* single-layer ZrSe3 contacted by graphite: ML-r²SCAN+rVV10 unrelaxed work of separation 0.30 J/m²
* single-layer MoTe2 contacted by In(101): ML-r²SCAN+rVV10 unrelaxed work of separation 0.45 J/m²
* single-layer phosphorene contacted by NbSe2: ML-r²SCAN+rVV10 unrelaxed work of separation 0.31 J/m²
* single-layer SnS contacted by V(110): ML-r²SCAN+rVV10 unrelaxed work of separation 4.72 J/m²
* monolayer PdSe2 on NbC(100): ML-r²SCAN+rVV10 unrelaxed work of separation 1.24 J/m²
* single-layer α-In2Se3 (octahedral In down) contacted by TiTe2: ML-r²SCAN+rVV10 unrelaxed work of separation 0.26 J/m²
* single-layer ZrSe2 contacted by ZrN(100): ML-r²SCAN+rVV10 unrelaxed work of separation 1.64 J/m²
* single-layer WSe2 contacted by In(101): ML-r²SCAN+rVV10 unrelaxed work of separation 0.39 J/m²
* single-layer MoSe2 contacted by VN(100): ML-r²SCAN+rVV10 unrelaxed work of separation 0.61 J/m²
* monolayer BiOI on Ti(11-20): ML-r²SCAN+rVV10 unrelaxed work of separation 1.50 J/m²
* single-layer PtSe2 contacted by Sn(100): ML-r²SCAN+rVV10 unrelaxed work of separation 0.49 J/m²
* single-layer WSe2 contacted by RuO2(110): ML-r²SCAN+rVV10 unrelaxed work of separation 0.42 J/m²
* monolayer TiS3 on 1T-TaS2: ML-r²SCAN+rVV10 unrelaxed work of separation 0.30 J/m²
* monolayer SnS on TiN(100): ML-r²SCAN+rVV10 unrelaxed work of separation 0.74 J/m²
* single-layer ZrS3 contacted by Rh(100): ML-r²SCAN+rVV10 unrelaxed work of separation 3.62 J/m²
* single-layer WSSe (S side down) contacted by Ru(11-20): ML-r²SCAN+rVV10 unrelaxed work of separation 1.80 J/m²
* single-layer ZrS3 contacted by AuIn2(111): ML-r²SCAN+rVV10 unrelaxed work of separation 0.45 J/m²
* single-layer BiOI contacted by Sn(100): ML-r²SCAN+rVV10 unrelaxed work of separation 0.30 J/m²
* single-layer HfS2 contacted by Cu(110): ML-r²SCAN+rVV10 unrelaxed work of separation 1.13 J/m²
* single-layer SnS2 contacted by Nb(110): ML-r²SCAN+rVV10 unrelaxed work of separation 8.47 J/m²
* single-layer ZrS3 contacted by Co(10-10): ML-r²SCAN+rVV10 unrelaxed work of separation 3.31 J/m²
* single-layer InSe contacted by Ag(100): ML-r²SCAN+rVV10 unrelaxed work of separation 0.60 J/m²
* monolayer WSSe (S side down) on VTe2: ML-r²SCAN+rVV10 unrelaxed work of separation 0.29 J/m²
* monolayer TiS3 on TaSe2: ML-r²SCAN+rVV10 unrelaxed work of separation 0.29 J/m²
* monolayer TiS3 on Cu(110): ML-r²SCAN+rVV10 unrelaxed work of separation 1.51 J/m²
* single-layer MoTe2 contacted by ZrSiSe: ML-r²SCAN+rVV10 unrelaxed work of separation 0.31 J/m²
* single-layer HfS2 contacted by Ni(100): ML-r²SCAN+rVV10 unrelaxed work of separation 1.76 J/m²
* monolayer SnSe on NiSi2(111): ML-r²SCAN+rVV10 unrelaxed work of separation 0.98 J/m²
* monolayer PdS2 on Rh(100): ML-r²SCAN+rVV10 unrelaxed work of separation 2.53 J/m²
* single-layer SnSe contacted by VSe2: ML-r²SCAN+rVV10 unrelaxed work of separation 0.40 J/m²
* single-layer MoS2 contacted by In(101): ML-r²SCAN+rVV10 unrelaxed work of separation 0.46 J/m²
* single-layer WSSe (Se side down) contacted by Mg(0001): ML-r²SCAN+rVV10 unrelaxed work of separation 0.38 J/m²